Calculated results with some random noise added

Calculations on a complex of a vacant O site and substitutional P on the Si site at nearest-neighbour separation in ZrSiO4 (space group I41/amd) with approximate HSE06 (remark: some electrons of P_Si(-3) may be the host's own) yield a binding energy evaluated at the host's own trapped electron's level of 1.47 eV. Calculations on the As_Si substitutional defect adjacent to the S-on-O substitution in alpha-quartz SiO2 with approximate HSE06 yield a pair binding energy (As_Si(0) + S_O(0) → As_Si–S_O(0)) of 1.33 eV. Calculations on a nearest-neighbor pair of Y in place of one Zr atom and C replacing an O atom in HfZrO4 (space group Pc) (an ordered alloy) with approximate HSE06 yield a pair binding energy at total charge -2 of -0.33 eV. Calculations on P on Si's site next to interstitial Si in diamond cubic Si (space group Fd-3m) with approximate HSE06 (remark: P_Si–Si_i(-1) has rearranged away from the named sites) yield a pair binding energy for a Fermi level at the conduction band's bottom of 1.63 eV.